Machine-learning estimates

## amorphous Sc47K23Fe20Zn10 oxide
ML-r2SCAN with HSE06's shift results
remark: a learned potential made the glass; this method failed a lab check
estimated Tauc gap: 4.4 eV

## amorphous Al69Hf31 oxide
ML-r2SCAN with HSE06's shift results
remark: a learned potential made the glass; this method failed a lab check
estimated Tauc gap: 5.9 eV

## amorphous Si0.8Zr0.2O1.24N0.51
ML-r2SCAN with HSE06's shift results
remark: a learned potential made the glass; this method failed a lab check
estimated Tauc gap: 4.1 eV

## amorphous Ge28As12Se60 (at.%)
ML-r2SCAN with HSE06's shift results
remark: a learned potential made the glass; this method failed a lab check
estimated Tauc gap: 1.5 eV

## amorphous Ge17Te42Se41 (at.%)
ML-r2SCAN with HSE06's shift results
remark: a learned potential made the glass; this method failed a lab check
estimated Tauc gap: 1.0 eV

## amorphous B2O3–Al2O3–TiO2 (36.2 mol% B2O3, 21.3 mol% Al2O3, 42.5 mol% TiO2)
ML-r2SCAN with HSE06's shift results
remark: a learned potential made the glass; this method failed a lab check
estimated Tauc gap: 4.3 eV

## amorphous In12P63Te25
ML-r2SCAN with HSE06's shift results
remark: a learned potential made the glass; this method failed a lab check
estimated Tauc gap: 0.8 eV

## amorphous Al0.55Si0.4B0.05O1.41N0.19
ML-r2SCAN with HSE06's shift results
remark: a learned potential made the glass; this method failed a lab check
estimated Tauc gap: 5.8 eV

## amorphous Hf50Si34Zr16 oxynitride with 78% N
ML-r2SCAN with HSE06's shift results
remark: a learned potential made the glass; this method failed a lab check
estimated Tauc gap: 3.2 eV

## amorphous Co53Bi26Ti21 oxide
ML-r2SCAN with HSE06's shift results
remark: a learned potential made the glass; this method failed a lab check
estimated Tauc gap: 3.7 eV

## amorphous Al2O3–SiO2–TiO2 (41.8 mol% Al2O3, 34 mol% SiO2, 24.1 mol% TiO2)
ML-r2SCAN with HSE06's shift results
remark: a learned potential made the glass; this method failed a lab check
estimated Tauc gap: 4.4 eV

## amorphous Mg41Te35Se24
ML-r2SCAN with HSE06's shift results
remark: a learned potential made the glass; this method failed a lab check
estimated Tauc gap: 2.1 eV

## amorphous Si38Te31Se31 (at.%)
ML-r2SCAN with HSE06's shift results
remark: a learned potential made the glass; this method failed a lab check
estimated Tauc gap: 1.7 eV

## amorphous In77W18Zn5 oxide
ML-r2SCAN with HSE06's shift results
remark: a learned potential made the glass; this method failed a lab check
estimated Tauc gap: 3.1 eV

## amorphous B65Mo22Y13 oxide
ML-r2SCAN with HSE06's shift results
remark: a learned potential made the glass; this method failed a lab check
estimated Tauc gap: 4.3 eV

## amorphous Si0.68Zr0.32O0.98N0.68
ML-r2SCAN with HSE06's shift results
remark: a learned potential made the glass; this method failed a lab check
estimated Tauc gap: 3.8 eV